V2FeAl in I4/mmm, No. 139 was studied in ML-r2SCAN meta-GGA, where its plasma frequency ω_p equals 2.75 eV.
Within ML-r2SCAN+rVV10, VRh11Zr36 in P-3, No. 147 is found to have a predicted band gap E_g of 0.00 eV.
Mg6Cd2Sb2Te6Se in P2221, No. 17 was studied in ML-evGW0, where its predicted band gap E_g equals 2.32 eV.
Within ML-r2SCAN meta-GGA, LiTaPbO5 in C2/c, No. 15 is found to have a m_e* of 0.58 mₑ.
Within ML-DFT (PBEsol), CaHfFe2Si2H2 in P4mm, No. 99 is found to have a K_0 of 117 GPa.
Within ML-r2SCAN with HSE06's shift, amorphous 53SiO2–47ZnO (mol%) (remark: a learned potential made the glass; this method failed a lab check) is found to have a predicted band gap energy by the Tauc method of 4.20 eV.
LiCaMgSiN3 in C2/m, No. 12 was studied in ML-r2SCAN meta-GGA, where its static ε_r equals 15.3.
C4F4IN3 in Cmce, No. 64 was studied in ML-r2SCAN+rVV10, where its m_e* equals 4.4 mₑ.
Within ML-G0W0 with spin-orbit coupling, Sr3Ga3NbSi2O14 in P321 is found to have a predicted band gap E_g of 6.35 eV.
RaRu2O6 in P-31m, No. 162 was studied in ML-r2SCAN+rVV10, quasi-harmonic to first order, where its mean linear thermal expansion coefficient at 300 K from r2SCAN equals 4.4 ppm/°C.
Within ML-r2SCAN+U, NiY6Tc5O18 in P-1, No. 2 is found to have a modulus of elasticity in shear of 76 GPa.
Within ML-HSE06 on a learned potential's paths, Ag migration by the vacancy mechanism in AgZn2AlSe4 in P4/nmm (charge: 1, path: the easiest) is found to have a diffusion energy barrier of 0.78 eV.